Rough figures, taken from calculations and perturbed at random.

This section concerns P-3m1 TiS2(0001) on I4/mcm SrS2(112), whose conduction offset (film less substrate) in approximate r2SCAN+rVV10 with HSE06 band edges is -2.17 eV.
Here the conduction offset (film less substrate) for a Cu₂ZnGeTe₄(001)/bismuth oxyfluoride (001) heterostructure is given by approximate r2SCAN+rVV10 with HSE06 band edges as about -1.12 eV.
System: a Ca₃PN(100)/rubidium chloride (100) heterostructure; functional: approximate r2SCAN+rVV10 with HSE06 band edges; conduction offset (film less substrate): 0.78 eV.
The conduction offset (film less substrate) obtained with approximate r2SCAN+rVV10 with HSE06 band edges for a BaMg₂Bi₂(10-11)/Ca₃PN(100) heterostructure is about -1.00 eV.
For a lead sulfide (111)/yttrium oxyfluoride (0001) heterostructure, the conduction offset (film less substrate) at the approximate r2SCAN+rVV10 with HSE06 band edges level of theory is about -2.9 eV.
For a system consisting of a tungsten trioxide (001)/tantalum(V) nitride (110) heterostructure, the approximate r2SCAN+rVV10 with HSE06 band edges conduction offset (film less substrate) is -2.12 eV.
Within approximate r2SCAN+rVV10 with HSE06 band edges, the conduction offset (film less substrate) for P-3m1 Nd2O2Se(01-11) on I-42d CdSiAs2(110) (remark: 4f levels left out) comes to 0.79 eV.
The approximate r2SCAN+rVV10 with HSE06 band edges prediction for the conduction offset (film less substrate) of a boron arsenide (110)/SrN₆(011) heterostructure is -0.06 eV.
For a silver thiophosphate (010)/PbTi₃O₇(001) heterostructure, we find the approximate r2SCAN+rVV10 with HSE06 band edges conduction offset (film less substrate) to be about -0.2 eV.
Approximate r2SCAN+rVV10 with HSE06 band edges conduction offset (film less substrate) for a silver indium selenide (101)/gold(I) bromide (001) heterostructure: about -1.97 eV.
With approximate r2SCAN+rVV10 with HSE06 band edges, the conduction offset (film less substrate) for a gallium(II) sulfide (0001)/calcium magnesium nitride (0001) heterostructure is -2.9 eV.
For reference, the approximate r2SCAN+rVV10 with HSE06 band edges conduction offset (film less substrate) for Pmc21 AlInN2(110) [wurtzite (10-10)] on P-3m1 Ag2BaS2(10-11) is about 0.32 eV.
The conduction offset (film less substrate) obtained with approximate r2SCAN+rVV10 with HSE06 band edges for F-43m InSb(110) on P-4m2 AlInP2(112) [zincblende (110)] is about -1.0 eV.
